Machine-learning estimates, not calculations

ML-estimated r2SCAN+rVV10 predicts that Pm-3m Fe4N(100) on I4/mmm In(001) has a work of separation W<sub>sep</sub> of 2.6 J/m². ML-estimated r2SCAN+rVV10 gives cadmium bromide (0001) [4H polytype] on a CsS (101) substrate a work of separation W<sub>sep</sub> of 0.2 J/m². ML-estimated r2SCAN+rVV10 predicts that Fm-3m K2Se(111) on P4/nmm TmOI(001) has a work of separation W<sub>sep</sub> of 0.2 J/m². ML-estimated r2SCAN+rVV10 predicts that Pnma Cr3C2(001) on Im-3 IrP3(100) (remark: this method failed a lab check: work of separation) has a work of separation W<sub>sep</sub> of 3.9 J/m². ML-estimated r2SCAN+rVV10 gives copper monotelluride (001) on a lanthanum monoselenide (100) substrate a work of separation W<sub>sep</sub> of 1.2 J/m². ML-estimated r2SCAN+rVV10 predicts that Ba<sub>2</sub>BiSbO<sub>6</sub> (01-12) on a palladium diselenide (001) substrate has a work of separation W<sub>sep</sub> of 0.6 J/m². ML-estimated r2SCAN+rVV10 gives triiron aluminide (100) on a neodymium monoselenide (100) substrate a work of separation W<sub>sep</sub> of 2.1 J/m². ML-estimated r2SCAN+rVV10 gives NdRhO<sub>3</sub> (100) on a zinc pyrovanadate (111) substrate a work of separation W<sub>sep</sub> of 2.1 J/m². ML-estimated r2SCAN+rVV10 predicts that SRO (100) on a trigonal silicon nitride (10-10) substrate (remark: this method failed a lab check: work of separation) has a work of separation W<sub>sep</sub> of 3.1 J/m². ML-estimated r2SCAN+rVV10 gives P-3m1 Ta2C(0001) on P63mc GaN(0001)B (remark: this method failed a lab check: work of separation) a work of separation W<sub>sep</sub> of 4.2 J/m². ML-estimated r2SCAN+rVV10 gives I4/mcm CuAl2(101) on I4/mmm In(101) a work of separation W<sub>sep</sub> of 1.4 J/m². ML-estimated r2SCAN+rVV10 predicts that potassium fluoride (100) on a silver bromide (100) substrate has a work of separation W<sub>sep</sub> of 0.3 J/m².